Neural-network predictions for real and hypothetical materials (not calculations):

When Ca₂MgCu₆ (P-3m1, #164) is calculated with ML-r2SCAN, the interband ε_2 at 1 eV is 36.9. We ran ML-r2SCAN on AlPd₄Cu₃ (I4/mmm, #139) (remark: probably metallic, and in good metals electrons carry most of the heat) and found that its minimum lattice thermal conductivity κ_min is 0.95 W/m-K. When Sr₃SeP₂ (Pnma, #62) is calculated with ML-HSE06, the predicted E_g^dir (with SOC) is 1.59 eV. When Na₂SrSnO₄ (Ama2, #40) is calculated with ML-HSE06, the magnetization M is 0.000 μB per atom.